# Approximate values from a learned model for possibly hypothetical materials (not first-principles results)

With ML-r2SCAN+rVV10 with HSE06 band edges, we obtain for Cr2AlC(0001) on top of SiSe2(110) (remark: this method failed a lab check) a hole barrier height of 1.67 eV.

With ML-r2SCAN+rVV10 with HSE06 band edges, we obtain for Ti3Al(0001) on top of Cs2ZrCl6(111) (remark: this method failed a lab check) a hole barrier height of 4.58 eV.

Calculations on Fm-3m Pt(111) on Pnma Sb2Se3(100) with ML-r2SCAN+rVV10 with HSE06 band edges (remark: this method failed a lab check) yield a hole barrier height of 0.65 eV.

With ML-r2SCAN+rVV10 with HSE06 band edges, we obtain for NiSi(011) on top of BeH2(111) (Fm-3m) (remark: this method failed a lab check) a hole barrier height of 3.39 eV.

With ML-r2SCAN+rVV10 with HSE06 band edges, we obtain for hexagonal YSi2(11-20) on top of Sr4P2O(001) (remark: this method failed a lab check) a hole barrier height of 1.33 eV.

With ML-r2SCAN+rVV10 with HSE06 band edges, we obtain for Bi(0001) on top of MgAl2Se4(0001) (remark: this method failed a lab check) a hole barrier height of 1.48 eV.

With ML-r2SCAN+rVV10 with HSE06 band edges, we obtain for Co2FeAl(111) on top of Mg2Sn(111) (remark: this method failed a lab check) a hole barrier height of 0.09 eV.

With ML-r2SCAN+rVV10 with HSE06 band edges, we obtain for Zn(0001) on top of rhombohedral MoS2(0001) (remark: this method failed a lab check) a hole barrier height of 1.02 eV.

With ML-r2SCAN+rVV10 with HSE06 band edges, we obtain for ZrTe(10-10) on top of RbTbSe2(0001) (remark: this method failed a lab check; 4f levels left out) a hole barrier height of 0.04 eV.

Calculations on Fm-3m HfN(100) on Cmcm KCuO2(010) with ML-r2SCAN+rVV10 with HSE06 band edges (remark: this method failed a lab check) yield a hole barrier height of 2.12 eV.

Calculations on P4/mbm Hf3Ge2(110) on Fddd Sc2Se3(001) with ML-r2SCAN+rVV10 with HSE06 band edges (remark: this method failed a lab check) yield a hole barrier height of 1.09 eV.

With ML-r2SCAN+rVV10 with HSE06 band edges, we obtain for Pm-3m NbRh3(100) on Pmn21 AgCu2PS4(110) (remark: this method failed a lab check) a hole barrier height of 0.82 eV.

Calculations on Co2MnSi(110) on top of KTbTe2(10-14) (R-3m) with ML-r2SCAN+rVV10 with HSE06 band edges (remark: this method failed a lab check; 4f levels left out) yield a hole barrier height of 1.13 eV.

With ML-r2SCAN+rVV10 with HSE06 band edges, we obtain for Pm-3m LaZn(110) on F-43m TaRuSb(110) (remark: this method failed a lab check) a hole barrier height of 0.64 eV.

Calculations on Hf(0001) on top of Ge3N4(10-10) with ML-r2SCAN+rVV10 with HSE06 band edges (remark: this method failed a lab check) yield a hole barrier height of 2.80 eV.

With ML-r2SCAN+rVV10 with HSE06 band edges, we obtain for P-3m1 Ta2C(0001) on P63/mmc BaAgSb(0001) (remark: this method failed a lab check) a hole barrier height of -0.40 eV.

With ML-r2SCAN+rVV10 with HSE06 band edges, we obtain for Pm-3m MgPd(110) on P21/c ZrO2(11-1) (remark: this method failed a lab check) a hole barrier height of 4.18 eV.

Calculations on Ir(100) on top of InGaSb2(001) [zincblende (100)] with ML-r2SCAN+rVV10 with HSE06 band edges (remark: this method failed a lab check) yield a hole barrier height of -0.04 eV.

Calculations on Pd(111) on top of NiFe2O4(100) [spinel (110)] with ML-r2SCAN+rVV10 with HSE06 band edges (remark: this method failed a lab check) yield a hole barrier height of 1.36 eV.

With ML-r2SCAN+rVV10 with HSE06 band edges, we obtain for BaPd(010) on top of Al5C3N(0001), fit 2 (remark: this method failed a lab check) a hole barrier height of 2.10 eV.

With ML-r2SCAN+rVV10 with HSE06 band edges, we obtain for P4/mmm MnPd(110) on I41/a BaWO4(001), fit 3 (remark: this method failed a lab check) a hole barrier height of 4.70 eV.

Calculations on YGa2(0001) on top of RbO(011) with ML-r2SCAN+rVV10 with HSE06 band edges (remark: this method failed a lab check) yield a hole barrier height of 1.34 eV.

Calculations on Cu(100) on top of Cs2O(0001) with ML-r2SCAN+rVV10 with HSE06 band edges (remark: this method failed a lab check) yield a hole barrier height of 0.51 eV.

With ML-r2SCAN+rVV10 with HSE06 band edges, we obtain for α-W(111) on top of LaN(100) (remark: this method failed a lab check) a hole barrier height of 1.13 eV.

With ML-r2SCAN+rVV10 with HSE06 band edges, we obtain for Ti3AlC(100) on top of SrS(100) (remark: this method failed a lab check) a hole barrier height of 2.94 eV.

Calculations on CuAl2(101) on top of Mg4Ta2O9(0001) with ML-r2SCAN+rVV10 with HSE06 band edges (remark: this method failed a lab check) yield a hole barrier height of 4.05 eV.

With ML-r2SCAN+rVV10 with HSE06 band edges, we obtain for Pm-3m NdHg(110) on Fm-3m BaTe(100) (remark: this method failed a lab check; 4f levels left out) a hole barrier height of 1.87 eV.

With ML-r2SCAN+rVV10 with HSE06 band edges, we obtain for Co2Si(001) on top of V2O5(001) (remark: this method failed a lab check) a hole barrier height of 2.54 eV.

Calculations on Im-3m Ir3Ge7(100) on Fd-3m La2Hf2O7(110) with ML-r2SCAN+rVV10 with HSE06 band edges (remark: this method failed a lab check) yield a hole barrier height of 3.60 eV.

With ML-r2SCAN+rVV10 with HSE06 band edges, we obtain for P63/mmc WB2(0001) on I41/amd YPO4(100), fit 3 (remark: this method failed a lab check) a hole barrier height of 4.87 eV.

With ML-r2SCAN+rVV10 with HSE06 band edges, we obtain for Fm-3m VN(100) on F-43m BN(100) (remark: this method failed a lab check) a hole barrier height of 2.10 eV.

With ML-r2SCAN+rVV10 with HSE06 band edges, we obtain for Pd2Si(11-21) on top of SnSe(010) (Cmcm) (remark: this method failed a lab check) a hole barrier height of 0.27 eV.